Surrogate-model predictions for possibly hypothetical materials (not calculations):

KYbP2O7·2H2O (space group P2_1/c) was studied in ML-r2SCAN shifted to the HSE06 gap, where its direct-transition absorption coefficient α(589 nm) equals 0 per μm. Ag2FeCS4 (space group I-42m) was studied in ML-r2SCAN shifted to the HSE06 gap, where its direct-transition absorption coefficient α(589 nm) equals 0 per μm. Within ML-r2SCAN shifted to the HSE06 gap, Cs3AcP2O8 (space group P2_1) is found to have a direct-transition absorption coefficient α(589 nm) of 0 per μm. RbCdInF6 (space group Imma) was studied in ML-r2SCAN shifted to the HSE06 gap, where its direct-transition absorption coefficient α(589 nm) equals 0 per μm.